Al2SiO5 (space group P-1), V on Al's site by ML-r2SCAN with HSE06 band edges (remark: further charges may be stable) => donor ionization energy (+/0) 5.39 eV
gallium aluminum nitride GaAl3N4 (space group Pmn21), silicon-on-aluminum substitution (Si(Al)) by ML-r2SCAN with HSE06 band edges (remark: further charges may be stable) => donor ionization energy (+/0) 0.02 eV
Hf2N2Se (space group P63/mmc), iodine-on-selenium substitution (I(Se)) by ML-DD-RSH-CAM (remark: further charges may be stable) => donor ionization energy (+/0) 0.00 eV
Ga16As14PN (space group Pbcn), interstitial Mg by ML-DD-RSH-CAM (remark: further charges may be stable) => donor ionization energy (+/0) 0.06 eV
lutetium tantalum oxide LuTaO4 (space group P2/c), iron-on-tantalum substitution (Fe(Ta)) by ML-r2SCAN with HSE06 band edges (remark: further charges may be stable) => donor ionization energy (+/0) 4.89 eV
aluminum fluoride AlF3 (space group R-3c), hydrogen in an interstitial position (H(i)) by ML-HSE06 (remark: further charges may be stable) => donor ionization energy (+/0) 3.58 eV
SiO2 (space group P3221), sulfur-on-oxygen substitution (S(O)) by ML-HSE06 (remark: further charges may be stable) => donor ionization energy (+/0) 6.33 eV
cadmium mercury sulfide Cd3HgS4 (space group P-43m), native sulfur interstitial (S(i)) by ML-r2SCAN with HSE06 band edges (remark: further charges may be stable) => donor ionization energy (+/0) 1.03 eV
NaHfO(AsO4) (space group Pna21), magnesium-on-hafnium substitution (Mg(Hf)) by ML-DD-RSH-CAM (remark: further charges may be stable) => donor ionization energy (+/0) 5.04 eV
NbSbO4 (space group Pna21), lithium in an interstitial position (Li(i)) by ML-HSE06 (remark: further charges may be stable) => donor ionization energy (+/0) 0.57 eV
SrAgAsO4 (space group Cmcm), lanthanum-on-strontium substitution (La(Sr)) by ML-HSE06 (remark: further charges may be stable) => donor ionization energy (+/0) 0.03 eV
strontium beryllium arsenide SrBe5As4 (space group P1), selenium-on-arsenic substitution (Se(As)) by ML-r2SCAN with HSE06 band edges (remark: further charges may be stable) => donor ionization energy (+/0) 0.01 eV
Li4SrP2 (space group R-3m), Ag on Sr's site by ML-r2SCAN with HSE06 band edges (remark: further charges may be stable) => donor ionization energy (+/0) 1.53 eV
barium hafnium oxide Ba2HfO4 (space group I4/mmm), niobium-on-hafnium substitution (Nb(Hf)) by ML-HSE06 (remark: further charges may be stable) => donor ionization energy (+/0) 1.15 eV
sodium sulfide Na2S (space group Fm-3m), hydrogen in an interstitial position (H(i)) by ML-r2SCAN with HSE06 band edges (remark: further charges may be stable) => donor ionization energy (+/0) 1.38 eV
La2O3 (space group R-3c), Ga on O's site by ML-HSE06 (remark: further charges may be stable) => donor ionization energy (+/0) 1.61 eV
LiZr6InGe5O24 (space group C2/c), antimony-on-germanium substitution (Sb(Ge)) by ML-r2SCAN with HSE06 band edges (remark: further charges may be stable) => donor ionization energy (+/0) 1.82 eV
calcium indium carbide CaIn2C2 (space group P-3m1), boron-on-carbon substitution (B(C)) by ML-r2SCAN with HSE06 band edges (remark: further charges may be stable) => donor ionization energy (+/0) 1.02 eV
Cd2BeTe3 (space group Cmc21), interstitial Cd by ML-HSE06 (remark: further charges may be stable) => donor ionization energy (+/0) 1.06 eV
C9H7BrO4Hg (space group C2/c), bromine vacancy defect (Vac(Br)) by ML-HSE06 (remark: further charges may be stable) => donor ionization energy (+/0) 2.14 eV
scandium aluminum nitride ScAlN2 (space group Pmc21), hafnium-on-aluminum substitution (Hf(Al)) by ML-DD-RSH-CAM (remark: further charges may be stable) => donor ionization energy (+/0) 0.73 eV
CuAuSc2S4 (space group Fmm2), interstitial S by ML-HSE06 (remark: further charges may be stable) => donor ionization energy (+/0) 1.69 eV
Y3ScO6 (space group Cmc21), Zr on Sc's site by ML-HSE06 (remark: further charges may be stable) => donor ionization energy (+/0) 0.87 eV
strontium magnesium germanide SrMgGe (space group Pnma), dysprosium-on-strontium substitution (Dy(Sr)) by ML-r2SCAN with HSE06 band edges (remark: further charges may be stable; 4f levels left out) => donor ionization energy (+/0) 0.02 eV
BiCuS2 (space group Pnma), Au on Cu's site by ML-r2SCAN+rVV10 with HSE06 band edges (remark: further charges may be stable) => donor ionization energy (+/0) 0.83 eV
Sr6YTaO16 (space group P2/c), interstitial Y by ML-r2SCAN with HSE06 band edges (remark: further charges may be stable) => donor ionization energy (+/0) 2.21 eV
lithium magnesium bromide Li2MgBr4 (space group Cmmm), scandium-on-magnesium substitution (Sc(Mg)) by ML-r2SCAN with HSE06 band edges (remark: further charges may be stable) => donor ionization energy (+/0) 1.85 eV
Ag4MgGe2S7 (space group Cc), germanium vacancy defect (Vac(Ge)) by ML-r2SCAN with HSE06 band edges (remark: further charges may be stable) => donor ionization energy (+/0) 1.57 eV
barium bismuth oxide BaBi2O4 (space group C2/c), fluorine-on-oxygen substitution (F(O)) by ML-HSE06 (remark: further charges may be stable) => donor ionization energy (+/0) 0.47 eV
Rb3GdMgHfO6 (space group C2), ruthenium-on-hafnium substitution (Ru(Hf)) by ML-HSE06 (remark: further charges may be stable) => donor ionization energy (+/0) 3.55 eV
Y2OS2 (space group P21/c), F on S's site by ML-HSE06 (remark: further charges may be stable) => donor ionization energy (+/0) 0.08 eV
CuPN2 (space group I-42d), chromium-on-copper substitution (Cr(Cu)) by ML-HSE06 (remark: further charges may be stable) => donor ionization energy (+/0) 1.20 eV